Q: What does ML-HSE06+SOC give for In₀.₂₅Al₀.₃₁₂₅Ga₀.₄₃₇₅N/Cd₀.₁₂₅Zn₀.₈₇₅O (substrate: GaN(0001)) (remark: this method failed a lab check)?
A: The valence band discontinuity ΔEv (positive if higher in In₀.₂₅Al₀.₃₁₂₅Ga₀.₄₃₇₅N) is -0.1 eV.

Task: estimate the ML-HSE06+SOC result for In₀.₂₅Al₀.₇₅As₀.₁₈₇₅P₀.₈₁₂₅/Al₀.₆₂₅Ga₀.₃₇₅As (substrate: GaAs(110)) (remark: this method failed a lab check).
Answer: valence band discontinuity ΔEv (positive if higher in In₀.₂₅Al₀.₇₅As₀.₁₈₇₅P₀.₈₁₂₅) -0.4 eV